Rough figures, taken from calculations and perturbed at random

HfO2 in Pca21, Mg substituting for Hf paired with Si at a Hf site; approximate HSE06 (remark: the host may rearrange around Mg_Hf–Si_Hf(0)); charge transition level (0/-2) below the conduction band minimum 4.41 eV
Ir in Fm-3m, vanadium migration by the vacancy mechanism, fcc, on Ir's site, paired with a vacancy of Ir; approximate r²SCAN; migration barrier (in all three dimensions) 2.78 eV
4H-SiC, C replacing a Si atom paired with an extra, interstitial H atom; approximate HSE06; pair binding energy (C_Si(0) + H_i(-1) → C_Si–H_i(-1)) 0.72 eV
β-Si3N4, complex of an oxygen atom occupying a nitrogen site and the nitrogen vacancy; approximate HSE06 (remark: the host may rearrange around O_N–v_N(-4); O_N–v_N(-4) may not be converged; the host may rearrange around O_N(-3); some electrons of O_N(-3) may be the host's own); binding energy of the pair in charge state -4 1.07 eV